| Formula | Symmetry | Theory | Shear modulus [GPa] |
|---|---|---|---|
| Nb9Al6Cr14Mo21 | R3m, no. 160 | ML-DFT-r2SCAN | 105 |